Rough figures, taken from calculations and perturbed at random.

For a system consisting of substitutional Al on Ge or Si sites at the Ge/Si(110) interface (2D concentration of 1.59×10¹⁴ atoms per cm²), the approximate HSE06 hybrid DFT segregation energy from bulk Si is about -0.55 eV.
This section concerns Sn in place of Si at the interface of GaP on Si(001) (1.69×10¹⁴ per cm²), whose segregation energy from bulk Si in approximate HSE06 hybrid DFT is -0.1 eV.
Estimated segregation energy from bulk Ge for substitutional Tl on Ge or Si sites at the Ge/Si(110) interface (2D concentration of 0.8×10¹⁴ atoms per cm²) (approximate r2SCAN meta-GGA): about 0.01 eV.
Going by approximate r2SCAN meta-GGA, the energy of segregation to the interface from within Si$_{0.5}$Ge$_{0.5}$ for Sb in place of Ge or Si at the interface of Si0.5Ge0.5 on Si(110) (1.19×10¹⁴ per cm²) (remark: the alloy is an ordered stand-in) should be about 0.0 eV.
At the approximate HSE06 hybrid DFT level, the segregation energy from bulk Si for substitutional Be on Ge or Si sites at the Ge/Si(111) interface (2D concentration of 1.95×10¹⁴ atoms per cm²) is -1.20 eV.
Our approximate HSE06 hybrid DFT estimate of the segregation energy from bulk Si for an interfacial Te_Ge or Te_Si defect in the Si$_{0.5}$Ge$_{0.5}$/Si(110) heterostructure (2D concentration of 1.19×10¹⁴ atoms per cm²) (remark: the alloy is an ordered stand-in) is -0.11 eV.
Turning to Sn substituting for Ga or In at the In$_{0.5}$Ga$_{0.5}$As/InP(001) interface (2D concentration of 1.43×10¹⁴ atoms per cm²), the approximate r2SCAN meta-GGA energy of segregation to the interface from within In$_{0.5}$Ga$_{0.5}$As amounts to about 0.03 eV.
Using approximate r2SCAN meta-GGA, we find that the segregation energy from bulk Ge for Cl as an interstitial at the interface of Ge on Si(111) (1.95×10¹⁴ per cm²) (remark: another sort of site lies lower) is -0.12 eV.
We consider substitutional Tl on Ge or Si sites at the Ge/Si(110) interface (2D concentration of 1.59×10¹⁴ atoms per cm²), for which the approximate r2SCAN meta-GGA segregation energy from bulk Ge is about 0.06 eV.
Approximate HSE06 hybrid DFT | O as an interstitial at the interface of Ge on Si0.25Ge0.75(001) (1.59×10¹⁴ per cm²) (remark: the alloy is an ordered stand-in) | energy of segregation to the interface from within Si$_{0.25}$Ge$_{0.75}$ | 0.08 eV
With exchange and correlation described by approximate HSE06 hybrid DFT, the segregation energy from bulk Ge for substitutional C on Ge or Si sites at the Ge/Si(001) interface (2D concentration of 1.69×10¹⁴ atoms per cm²) is -0.4 eV.
